Surrogate-model predictions

compound & method & work of separation W$_{sep}$ [J m⁻²] \\
\hline
Fd-3m PrPt2(111) on Fm-3m ThN(111) & surrogate r2SCAN+rVV10 & 3.1 \\
hexagonal V$_2$AlC (0001)/rock-salt InTe (111) & surrogate r2SCAN+rVV10 & 2.7 \\